{"compound": "a-Al₂O₃–AgSc interface", "method": "ML-DFT-r2SCAN", "remark": "a learned potential made the glass; this method failed a lab check", "effective workfunction Φ_eff [eV]": 3.47}